Formula  Symmetry  System  Method  Remark  Result
orthorhombic Y4C5(010) on a hexagonal SrAgP(10-14) substrate, fit 2  -  -  ML-r2SCAN+rVV10 with HSE06 band edges  this method failed a lab check  ΦBn 0.70 eV
Na2O2Pd  #71  Ca_{Na}  ML-DD-RSH-CAM  further charges may be stable  charge-state transition level (+/0) referenced to the VBM 3.16 eV
CaZn4Ge3  P4/mmm  (001) surface  ML-r²SCAN  -  surface formation energy 0.72 J m-2
hexagonal molybdenum diselenide (0001) with a cubic niobium(111) overlayer  -  -  ML-r2SCAN+rVV10  this method failed a lab check  work of separation 1.39 J m-2
B3CoFe3  #119  -  ML-r²SCAN  -  ρ(300 K) 26.6 μΩ cm
GaI12Y7  #148  -  ML-r2SCAN+rVV10  -  free-carrier plasma frequency 1.27 eV
Ce(001) on MgO(110) (rock salt structure)  -  -  ML-r2SCAN+rVV10 with HSE06 band edges  -  ΦBn 2.11 eV
amorphous silicon niobium oxynitride (Si0.69Nb0.31O0.801N0.903)  -  -  ML-r2SCAN with HSE06's shift  a learned potential made the glass; this method failed a lab check  estimated Tauc gap 3.30 eV
cubic yttrium antimonide (100) on a trigonal Ge2As2Te5(0001) substrate  -  -  ML-r2SCAN+rVV10 with HSE06 band edges  this method failed a lab check  ΦBn 0.01 eV
interface of GaAs0.9375P0.0625 with zinc selenide, strained to InP (001)  -  -  ML-HSE06+SOC  this method failed a lab check  conduction band step from GaAs0.9375P0.0625 to ZnSe 0.32 eV
titanium dioxide (112) (I41/amd)/tetragonal strontium hydride chloride (001) heterojunction, fit 2  -  -  ML-r2SCAN+rVV10 with HSE06 band edges  -  valence band step from SrHCl to TiO2 -1.63 eV
B4I  #166  -  ML-r²SCAN  -  hole effective mass 0.69 m_e
LaNiIrInAs  P4/nmm  -  ML-r²SCAN  -  bulk elastic modulus 126 GPa
amorphous Al73Hf22Sr5 oxide  -  -  ML-r2SCAN+rVV10  a learned potential made the glass  tensile modulus 146 GPa
LiS2Sm  #166  -  ML-r²SCAN  -  me* 0.50 m_e
GaO4V  #2  (001) slab, from the bulk band edges  ML-HSE  -  valence band maximum below the vacuum level 8.82 eV